Estimates for ideal, clean interfaces

[ML-estimated r²SCAN+rVV10] Cu2ZnGeTe4 (001) (I-4) on top of PtGeSe (010) (Pca2_1): ideal work of separation (W_sep) = 0.8 J/m^2